ML-DFT (r2SCAN) predicts that Sc2Rh21B6 (scandium rhodium boride) (Fm-3m) has a vibrational free energy (50 K) of 43.3 meV/atom.